README: all listed values are machine-learned estimates of what the stated method would give and should not be cited as calculations or measurements. Some random noise has been added.

The relaxed film-substrate work of separation obtained with estimated r2SCAN meta-GGA for the palladium(111)-on-ruthenium dioxide (110) (rutile structure) interface carrying 10.2 atoms of oxygen per square nanometre (remark: not checked against measurements) is 1.05 J m⁻².
As for palladium(001) on yttrium tantalate (010) (M′-fergusonite structure) with sulfur at a coverage of 1/2 ML trapped beneath the film (remark: not checked against measurements), the work of separation (relaxed, with the impurity staying on whichever surface gives the lower energy) with estimated r2SCAN meta-GGA comes out at 0.3 J m⁻².
The short answer is that the estimated r²SCAN+rVV10 work of separation for nickel(111) deposited over nitrogen at a coverage of 1/3 ML on zirconium nitride (110) (rock salt structure) (remark: this method has passed no lab check, and failed one on pairs that react) is 3.21 J m⁻².
In the estimated r²SCAN+rVV10 description of an interface holding 0.75 ML of manganese between ruthenium(0001) and lanthanum aluminate (10-14) (rhombohedral perovskite structure) (remark: this method failed a lab check: a work of adhesion's change between two substrates), the relaxed film-substrate work of separation is 2.6 J m⁻².
Note on an interface holding 8.8 atoms of hydrogen per square nanometre between barium(110) and scandium oxide (110) (bixbyite structure) (remark: not checked against measurements): relaxed film-substrate work of separation with estimated r2SCAN meta-GGA is 0.99 J m⁻².
Q: What is the estimated r²SCAN+rVV10 work of separation (relaxed, with the impurity staying on whichever surface gives the lower energy) for the ruthenium aluminide (110)/vanadium carbide (110) (rock salt structure) interface after the addition of oxygen at 1/2 monolayer coverage (remark: this method has passed no lab check, and failed one on pairs that react)? A: 2.09 J m⁻².
Estimated work of separation for tungsten(110)/niobium nitride (110) (rock salt structure) with 9.7 atoms of hydrogen per square nanometre between film and substrate (remark: not checked against measurements) (estimated r2SCAN meta-GGA): about 2.6 J m⁻².
As for copper(111)/diniobium carbide (01-11) (anti-CdI2 structure) with 9.9 atoms of hydrogen per square nanometre between film and substrate (remark: this method has passed no lab check, and failed one on pairs that react), the work of adhesion (energy per area to part the interface into relaxed surfaces, leaving the impurity where the energy is lower) with estimated r²SCAN+rVV10 comes out at 2.6 J m⁻².
Turning to nickel monoaluminide (110)/hafnium oxide (111) (baddeleyite structure) with a sheet density of 6.2e14 manganese atoms per cm² between film and substrate (remark: not checked against measurements), the estimated r2SCAN meta-GGA work of separation (relaxed, with the impurity staying on whichever surface gives the lower energy) amounts to 1.2 J m⁻².
The table lists the estimated r²SCAN+rVV10 separation energy per unit area (after relaxation, impurity kept on the side that minimizes the energy) for cerium(111) bonded to titanium disilicide (111) (C54 structure) with carbon at a dose of 1.3e15 cm^-2 in between (remark: this method has passed no lab check, and failed one on pairs that react) as about 1.41 J m⁻².
Estimated r2SCAN meta-GGA relaxed film-substrate work of separation for tantalum(110) bonded to aluminum fluoride (01-12) (rhombohedral trifluoride structure) with chlorine at a coverage of 1 ML in between (remark: not checked against measurements): 0.13 J m⁻².
According to estimated r2SCAN meta-GGA, the impurity-modified work of separation for palladium(001) on molybdenum dioxide (100) (tugarinovite structure) with phosphorus at 13.4 atoms per nm² trapped beneath the film (remark: not checked against measurements) equals 0.7 J m⁻².
The table lists the estimated r2SCAN meta-GGA relaxed separation work for antimony(0001) in contact with alumina(0001) (corundum structure) across an interface containing fluorine at a coverage of 1.56 ML (remark: not checked against measurements) as 1.2 J m⁻².
With the estimated r²SCAN+rVV10 functional, the relaxed work of separation (impurity left on the energetically preferred surface) for the cobalt aluminide (110)/Ta-terminated tantalum nitride (10-11) (tungsten carbide structure) junction incorporating boron at a dose of 5.6e14 cm^-2 (remark: this method has passed no lab check, and failed one on pairs that react) works out to 5.0 J m⁻².
